A fitted model's guesses for possibly hypothetical materials (not calculations):

monoclinic Mg1 O8 S2 Zn1 (space group P2$_1$/c)
functional: ML-HSE06
electronic permittivity: 2.6

Cs3KHf2O6 (space group C2/m)
functional: ML-r2SCAN
electronic permittivity by r2SCAN: 3.6

cubic yttrium sulfide fluoride (space group F-43m)
functional: ML-HSE06
electronic permittivity: 4.4

HfTaO3N (space group Amm2)
functional: ML-PBEsol+U
electronic permittivity: 6.3

orthorhombic Sc2 Te4 Zn1 (space group Pnma)
functional: ML-r2SCAN
electronic permittivity by r2SCAN: 10

monoclinic Al1 Hg1 Na3 O8 Si2 (space group P2$_1$)
functional: ML-HSE06
electronic permittivity: 2.6

tetragonal Ca1 P2 Si1 (space group I-42d)
functional: ML-r2SCAN
electronic permittivity by r2SCAN: 8

cubic Cr1 Ge1 La1 O6 Sr1 (space group F-43m)
functional: ML-r²SCAN and r²SCAN+rVV10
electronic permittivity: 4.8

trigonal Ba1 Mg1 Na2 O8 P2 (space group P-3)
functional: ML-r2SCAN
electronic permittivity by r2SCAN: 2.7

trigonal Be1 Ca1 Mn1 P2 (space group P-3m1)
functional: ML-HSE06
electronic permittivity: 9

monoclinic Cd3 Cl1 F5 (space group P2/m)
functional: ML-HSE06
electronic permittivity: 2.7

YGaO3 (space group P63cm)
functional: ML-r2SCAN
electronic permittivity: 3.8

GdNbO4 (space group C2/m)
functional: ML-HSE06
electronic permittivity: 3.8

monoclinic Ca2 O6 Ru1 V1 (space group P2$_1$/c)
functional: ML-r²SCAN+U and HSE06
electronic permittivity: 8

monoclinic Al1 As2 Ca2 Li1 Se1 (space group P2/m)
functional: ML-HSE06
electronic permittivity: 7.0

monoclinic Hf1 K2 Pt3 S4 Te2 (space group C2/m)
functional: ML-HSE06
electronic permittivity: 6.8

triclinic Ge10 Sr1 Te14 Tl2 (space group P-1)
functional: ML-r²SCAN and r²SCAN+rVV10
electronic permittivity: 18

C5H4CdN2O5 (space group P21/c)
functional: ML-r2SCAN
electronic permittivity by r2SCAN: 2.9

orthorhombic rubidium monofluorophosphate (space group Pnma)
functional: ML-HSE06
electronic permittivity: 2.2

orthorhombic Dy2 S4 Sr1 (space group Pnma)
functional: ML-HSE06
electronic permittivity: 5.3

tetragonal K2 Mg2 P1 Sb1 (space group P4mm)
functional: ML-r2SCAN
electronic permittivity: 6.2

GdPr3Al4O12 (space group Pm)
functional: ML-r2SCAN
electronic permittivity by r2SCAN: 4.2

hexagonal Bi1 Ca1 F6 K1 (space group P-6)
functional: ML-HSE06
electronic permittivity: 2.6

triclinic Ge1 K1 Li3 O4 (space group P-1)
functional: ML-HSE06
electronic permittivity: 2.7

monoclinic F16 Hf1 Ti3 (space group C2)
functional: ML-HSE06
electronic permittivity: 2.4

KFeTe2 (space group I4/mcm)
functional: ML-r2SCAN
electronic permittivity by r2SCAN: 8

orthorhombic Ca4 Ge1 P6 (space group Pbca)
functional: ML-r2SCAN
electronic permittivity by r2SCAN: 9

monoclinic Ac3 Al1 Ga1 H1 O7 (space group P2$_1$/m)
functional: ML-HSE06
electronic permittivity: 4.1

tetragonal Br1 O1 Tl1 (space group P4/nmm)
functional: ML-r²SCAN+rVV10 and HSE06
electronic permittivity: 5.1

Ca4Al6WO16 (space group I-4)
functional: ML-r2SCAN
electronic permittivity by r2SCAN: 2.6

trigonal Ba4 Mn2 O9 Sr1 (space group P321)
functional: ML-HSE06, on the structure from r²SCAN+U
electronic permittivity: 4.2

triclinic Cd1 F12 Sb2 (space group P-1)
functional: ML-r²SCAN and r²SCAN+rVV10
electronic permittivity: 2.2